Estimated by a model fitted to DFT

| Crystal | Method | Remark | Work of separation [J/m²] |
|---|---|---|---|
| cubic NaCl (100) with an orthorhombic BiCuS2 (001) overlayer | estimated r²SCAN+rVV10 | - | 0.24 |
| TiAl (101) bonded to CaMoO4 (001) (scheelite type) | estimated r²SCAN+rVV10 | this method failed a lab check: a work of adhesion's change between two substrates | 2.02 |